Surrogate-model predictions for possibly hypothetical materials (not first-principles results)

triclinic C9H15NO7S (P1), (10-1) facet | ML-r2SCAN+rVV10 | surface energy: 0.18 J/m²
orthorhombic Lu4AsS2 (Cmcm) | ML-r²SCAN | ωp: 2.43 eV
NiAl/AlGaSb2(110) | ML-r2SCAN with HSE06 band edges (remark: this method failed a lab check) | Ec − EF at the interface: 0.33 eV
amorphous Si0.61Sc0.39O1.622N0.122 | ML-HSE (remark: a learned potential made the glass) | estimated bandgap with tail states: 4.88 eV